Estimates, from a fitted model

Columns: ML-estimated volume per atom V₀ [Å^3]; ML-estimated modulus of compression [GPa]; ML-estimated formation enthalpy [eV per atom]; ML-estimated Debye temperature [K]
Ba3Sc2Cu2S2O5 16.7 91 -2.70 348
Na2Cd3(SO3)4 14.1 41.0 -1.57 304
Ba2Pt2GeH2O8 13.4 79 -1.76 291
Ni5Au 11.9 181 -0.01 355
Sr3Ge4Fe2 23 57 -0.47 260
Sr3Cr2Ge3O12 12.6 131 -2.59 510
SrTmMn2O6 11.1 167 -2.81 491
CoH4N2 8.8 30.3 -0.22 424
H2I4O3F6 16.4 18.3 -1.00 171
PrNdS2O 21 90 -2.90 298
C5H3KO3Se 13.0 14.0 -0.50 231
YNi2O4 10.9 166 -2.18 465
K3Zn4As3H12O19 11.7 35.8 -1.47 327
monoclinic Li2Cu2Te2Se7 (P21/c, No. 14) 23 32.0 -0.39 205
Ge0.6Si0.4O2 12.9 48.4 -2.42 443
Co0.79Mg0.21TiO3 10.4 183 -2.67 604
K2Zn3Cr3O13 15.4 34.3 -1.86 312
Eu4H6I 17.9 35.7 -0.93 250
NbAsCl10 28 8.9 -1.01 157
orthorhombic HfBi (Cmcm, No. 63) 25 90 -0.43 197
monoclinic Na3GaCl6 (P21/c, No. 14) 24 19.6 -1.85 233
Na3TlI6 39 11.7 -1.02 109
Ce2CoCr2O14W2 12.1 131 -2.62 388
NdCu2Sn 19.3 83 -0.48 261